Estimates, from a fitted model

# ML-estimated relative permittivity; ML-estimated polycrystalline bulk modulus [GPa]; ML-estimated enthalpy of formation [eV/atom]
Bi₂FeO₆Re 41.9 116 -1.44
BeAlGeO₄(OH) 7.1 137 -2.52
Ho2Zn3P2O3 18.2 112 -2.09
Cs₃Co₂Sb₂O₉ 8.6 43.8 -1.70
Cu₅Li₂S₁₄Si₄ 8.6 54 -0.70
LaPPdO₆ 11.5 123 -2.36
LuScO₃ 24.1 178 -3.91
TmYO3 16.5 155 -3.94
Zn₀.₀₈Hg₀.₉₂S 19.8 51 -0.31
TlScO₃ 18.7 168 -2.36
NaGeBiO₄ 15.3 50.1 -1.75
ErO8SbTi2 21.2 173 -2.99
Ba₁.₉₂Nd₀.₀₃₆₈Eu₀.₀₀₃₂Ce₀.₀₄MgGe₂O₇ 8.7 85 -2.74
Te₀.₇₂Ge₀.₂₈ 33.2 23.0 -0.10
EuMg₀.₀₈Cd₁.₉₂P₂ 19.4 58 -0.76
Nd₃ONSe₂ 18.0 74 -2.49
Ta0.1Nb1.9O5 40.5 141 -2.83
K₄Mg₃F₁₀ 6.5 63 -3.53
Pm-3m RbTa0.8P0.001O3.199 84 97 -2.39
K2S2Pb 11.5 19.7 -1.03
NiP2O6 6.0 81 -2.20
Ba₂YNbCe₀.₀₁₆O₃.₀₁₆S₃.₀₁₆ 30.5 84 -2.76
Ba₂YNbSe₀.₀₀₀₃Gd₀.₀₁₅₇O₆.₀₃₂ 42.7 147 -3.44
ZrSc₃PbCl₃O₆ 19.0 74 -3.10
MnH₄NO₄ 6.3 25.2 -0.87
Ba₁.₉₂La₀.₀₀₁₆Nd₀.₀₃₈₄Sm₀.₀₄MgGe₂O₇ 8.9 84 -2.74
CsGdAs₂H₂CO₇ 7.9 36.9 -1.85
SrGa2Bi2Se7 27.2 34.7 -0.79
Li₃TmS₃O₁₂ 6.6 46.3 -2.22
P-3m1 O9Sr3Ta2Zn 33.1 149 -3.14
Sr₄GdB₃S₁₀ 10.9 43.7 -1.65
CaAg₆O₄ 10.8 79 -0.74